Estimated by a model fitted to DFT

* 3C-SiC, vacancy-mediated Cl_C (V_C partner), q = +1: ML-estimated r2SCAN migration barrier 4.4 eV